Surrogate-model predictions

ML-r2SCAN+rVV10 run on AlB2-type YbSi2(10-11) on hexagonal MgB2(10-11) finished: work per unit area to separate the interface into two free surfaces = 1.82 J/m^2
ML-r2SCAN+rVV10 run on β-YSF(10-10) on PbFCl-type LaSF(101) finished: work per unit area to separate the interface into two free surfaces = 0.73 J/m^2